crystal & space group & method & width of the largest phonon bandgap [1/cm] \\
\hline
Cu2In2SnS5 & P1 & ML-r2SCAN+rVV10 & 40 \\
Rb$_{4}$CdI$_{6}$ & R$\bar{3}$c, #167 & ML-r2SCAN+rVV10 & 0 \\
Sr$_{10}$Ca$_{14}$CeTh$_{2}$Ga$_{14}$As$_{34}$ & P$\bar{1}$, #2 & ML-r2SCAN+rVV10 & 4 \\
Zn$_{2}$AlO$_{2}$N & Cmc2$_{1}$, #36 & ML-r²SCAN & 43 \\
CaMgPdSn & F$\bar{4}$3m, #216 & ML-r²SCAN & 20 \\
Cr$_{8}$As & I4/mmm, #139 & ML-r²SCAN & 0 \\
Ba$_{3}$AlSb$_{2}$O$_{9}$ & P$\bar{3}$m1, #164 & ML-r²SCAN & 20 \\
HfCo$_{3}$ & Pm$\bar{3}$m, #221 & ML-r²SCAN & 1 \\
HgBe$_{2}$O$_{3}$ & Fdd2, #43 & ML-r²SCAN & 14 \\
CaZn$_{2}$Si$_{2}$ & P$\bar{3}$m1, #164 & ML-r2SCAN+rVV10 & 39 \\
Ac$_{2}$Mg$_{2}$VW$_{2}$N$_{9}$ & R3m, #160 & ML-r²SCAN & 68 \\
Ba$_{2}$Gd$_{2}$Sc$_{3}$Mn$_{4}$FeO$_{18}$ & P$\bar{1}$, #2 & ML-r2SCAN+U & 0 \\
MnPF$_{6}$ & P$\bar{1}$, #2 & ML-r2SCAN+U & 118 \\
CdBaGe$_{2}$Sb$_{4}$ & I$\bar{4}$2m, #121 & ML-r²SCAN & 17 \\
InRhAsO$_{6}$ & P$\bar{3}$1c, #163 & ML-r2SCAN+U & 62 \\
Sr$_{2}$TmTaO$_{6}$ & Imm2, #44 & ML-r²SCAN & 116 \\
Y$_{2}$S$_{2}$(CN$_{2}$) & P6$_{3}$/mmc, #194 & ML-r²SCAN & 870 \\
VAlIrCa$_{6}$ & P$\bar{3}$1c, #163 & ML-r2SCAN+U & 11 \\
Sr4Mg3Zn2Bi2P3N & P1 & ML-r2SCAN+rVV10 & 50 \\
LaIrF$_{6}$ & C2/m, #12 & ML-r2SCAN+rVV10 & 61 \\
NiPtF6 & R-3 & ML-r2SCAN+U & 154 \\
Tl$_{2}$Cu(SeO$_{3}$)$_{2}$ & C2/m, #12 & ML-r2SCAN+rVV10 & 106 \\
FeMo2O8(O2) & P-1 & ML-r2SCAN+rVV10 & 446 \\
aluminum niobate (AlNbO$_{4}$) & P$\bar{1}$, #2 & ML-r²SCAN & 4 \\